Estimates, from a fitted model

Columns: ML-estimated band gap [eV]; ML-estimated thermal conductivity κ [W/(m K)]; ML-estimated hardness [GPa]
HoB2P3O12, 8.22 4.19 8.2
Na2SiTe0.3W0.7O6, 3.77 1.61 3.56
Ca-Ho-Bi compound Ca2.13Ho1.87Bi3, 0.16 1.28 2.07
gadolinium neodymium oxide (Gd1.5Nd0.5O3), 5.16 2.36 7.2
KSb(BrO4)2, 4.24 1.29 1.76
Tb4S3O4, 2.50 3.71 6.3
Tl4Cu9(BiS3)4, 1.00 0.381 1.31
Pr2Ni2S5, 0.76 1.66 3.52
lead molybdenum tungsten oxide (PbMo0.76W0.24O4) (I41/a, #88), 3.52 1.45 2.45
Sc0.95Nd0.05BrO, 4.69 4.09 3.56
magnesium aluminum telluride (MgAl2Te4), 2.67 2.26 2.11
NaGe3P2.4As0.6, 1.85 2.54 3.70
strontium neodymium aluminum oxide (Sr2NdAl3O8), 5.94 2.06 8.8
TbCr0.4B0.6O3, 3.35 2.90 12.4
copper gallium indium selenide (CuGa0.84In0.16Se2), 1.54 3.59 3.13
K2Tb2Ge4Bi2Te13, 0.60 0.435 1.29